A fitted model's guesses (not calculations):

Formula  Space group  System  Functional  Remark  Result
monoclinic Ir₃LaO₆  C2/m  -  ML-HSE06  -  E_form -1.38 eV atom⁻¹
triclinic GeO₈P₂Sr  P1̄  (001) surface, from the bulk band edges  ML-r2SCAN  -  ionisation energy 5.99 eV
trigonal Ag₂AlInO₄  P3̄m1  Si_Al defect  ML-HSE06  further charges may be stable  (+/0) charge transition level above the VBM 1.99 eV
hexagonal S₂SnV  P6₃/mmc  -  ML-HSE06  -  predicted E_gap 0.00 eV
BeAlVSiO4(PO4)  P3  -  ML-r²SCAN+U  without LO-TO splitting  ω_max(Γ) 1246 cm-1
tetragonal HfIr₂Nb  I4/mmm  -  ML-r2SCAN  -  E_form -0.79 eV atom⁻¹
Ta7Cu4Rh2O25  P21/c  -  ML-r²SCAN+U  -  effective mass of holes 6.3 m_e
In(SO3)Cl  P21/c  neutral In vacancy, In-rich  ML-r²SCAN+rVV10  -  defect formation enthalpy ΔH_f 6.34 eV